Estimates for ideal, clean interfaces

ML-r2SCAN+rVV10 gives an In(101)/Tl(0001) junction a work of separation of 0.9 J/m².